Crystal; Symmetry; System; Method; Remark; Result
Cu3VSe2S2; Cmm2, orthorhombic; at 300 K; ML-r2SCAN+rVV10; -; lattice thermal conductivity 8.7 W/(m K)
Ca8AuBi5; I-4, tetragonal; -; ML-r2SCAN+rVV10 shifted to the HSE06 gap; -; efficiency of an ideal solar cell 0.5 μm thick by direct absorption 22.5 %
Sc2B4O9; C2, monoclinic; -; ML-r2SCAN shifted to the HSE06 gap; -; refractive index at 589 nm 1.73
orthorhombic perovskite neodymium indate; -; neutral V_O; ML-DFT-r2SCAN; 4f moments left out; change of the net moment by a vacancy -0.002 μB
Ca3AuSi3; C2/m, monoclinic; -; ML-DFT-r2SCAN; -; rms Fermi velocity 5.00 ×10⁵ m/s
Mn5Ir3; Cmmm, orthorhombic; -; ML-DFT-r2SCAN; -; spin polarisation of current 2 %
Rb3NaAg2As2; Pm, monoclinic; -; ML-r2SCAN+rVV10 shifted to the HSE06 gap; -; birefringence at long wavelengths 0.45
V5Ru6Te; P2/m; -; ML-DFT-r2SCAN; -; elastic constant (C33) 368 GPa